Estimated by a model fitted to DFT

{"compound": "3C-SiC", "system": "C-vacancy-assisted migration of C-site N, q = -1", "method": "ML-estimated r²SCAN", "migration barrier [eV]": 3.8}
{"compound": "diamond cubic Si", "system": "complex of a Si interstitial and Fe at an interstitial site", "method": "ML-HSE06", "remark": "shallow levels aren't counted", "transition level below conduction band (+1/0) [eV]": 0.7}